Every entry in this file is a machine-learned estimate of what the listed functional would return, not a calculated or measured result. Some random noise has been added.

Here the neutral-pair binding energy for the first-neighbour pair formed by B at a site normally held by Ge and Zr at a site normally held by Ge in SiGe is given by ML-predicted HSE06 as 0.42 eV.
The ML-predicted HSE06 number for the pair binding strength (energy by which the neutral pair lies below its separate neutral constituents) of Si (Fd-3m) containing the Zr_Si substitutional defect and the Pd_i defect as nearest neighbours is 1.7 eV.
What does ML-predicted HSE06 give for the interstitial trapping energy of the defect in germanium made by adding one Na atom in an interstitial position to a vacancy decorated with two P on adjacent substitutional sites (remark: all defects neutral)? 2.2 eV.
For a single C interstitial at an interface site in the VGe2/Si(111) stack (remark: an idealized interface), the minimum segregation energy (interface minus semiconductor interior, at the most favourable site) expected from ML-predicted r2SCAN is -2.9 eV.
When the Ga vacancy as a nearest neighbour of substitutional P on the As site in In0.5Ga0.5As, with In and Ga in alternate (001) planes (the real alloy is mostly random) (remark: all defects neutral) is treated with ML-predicted HSE06, the pairwise binding energy is 0.5 eV.
The pair dissociation energy (energy needed to split the neutral pair into isolated neutral defects) obtained with ML-predicted HSE06 for an extra Hf atom between lattice sites next to one Zn atom in place of a host Ge atom in SiGe (F-43m) is 2.2 eV.
The ML-predicted HSE06 number for the pair binding energy of substitutional La on the Mo site and the S vacancy in adjacent positions in the MoS2 (P63/mmc) lattice (remark: all defects neutral) is 2.6 eV.
What does ML-predicted r2SCAN+rVV10 give for the relaxed separation work (lower of the values for leaving the impurity on the film or on the substrate) of Ag(111) on tetragonal zirconia-type HfO2(101) with 2/3 ML of Zr where the two meet (remark: this method failed a lab check: a work of adhesion's change between two substrates)? about 2.7 J/m².
For the best-site segregation energy (interface minus semiconductor interior) of the Au3Cu/Si(001) heterointerface hosting an extra Na atom between lattice sites (remark: an idealized interface), ML-predicted r2SCAN yields -2.3 eV.
What does ML-predicted r2SCAN give for the interface segregation energy (lowest-energy interface site minus semiconductor bulk site) of HfSn on Si(001) with an extra S atom between lattice sites at the interface (remark: an idealized interface)? -2.64 eV.
Using ML-predicted r2SCAN+rVV10, we find that the interfacial work of separation (both surfaces relaxed, impurity retained by the one that binds it more strongly) for the RuAl(110)/MoC(10-10) (tungsten carbide structure) boundary decorated with 1/4 ML of Mg (remark: this method has passed no lab check, and failed one on pairs that react) is 2.38 J/m2.
[ML-predicted r2SCAN] The segregation energy (negative when the best interface site is more stable than a site inside the semiconductor) for a single Nb interstitial at an interface site in the YGe (CrB type)/Si(111) stack (remark: an idealized interface) is -1.85 eV.
The short answer is that the ML-predicted HSE06 pair binding energy (neutral charge states, negative if unbound) for Cl occupying one P site with the Co-on-Ga substitution as its nearest neighbour in zinc-blende GaP is about 0.60 eV.
Evaluating the bulk-to-interface transfer energy (dopant energy at the best interface site minus that in the semiconductor) for Be occupying one Si site at the interface that Si(001) forms with Y3Au2 (remark: an idealized interface) with ML-predicted r2SCAN gives about -2.39 eV.
The relaxed separation energy per unit area that ML-predicted r2SCAN assigns to the interface between Ru(0001) and SrF2(110) (fluorite structure) containing 6.4 atoms/nm² of N (remark: not checked against measurements) is about 0.27 J/m2.
The ML-predicted r2SCAN+rVV10 number for the work of adhesion (energy per area to part the interface into relaxed surfaces, leaving the impurity where the energy is lower) of the Ru(0001)/CdF2(111) (fluorite structure) interface with an amount of Cl equivalent to 1/4 ML (remark: this method failed a lab check: a work of adhesion's change between two substrates) is about 0.37 J/m2.
For a film of Au(001) on CuAl2-type W2B(101) with a sheet density of 2.5e14 F atoms per cm² at the interface (remark: not checked against measurements), the ML-predicted r2SCAN film-substrate work of separation (including relaxation, with the impurity remaining on the surface where it is more stable) is 2.05 J/m2.
